Formula & Theory & Remark & Electron barrier [eV] \\
\hline
Rh2Si on F-terminated diamond(111) & ML-r²SCAN with HSE06 band edges & this method failed a lab check & 0.96 \\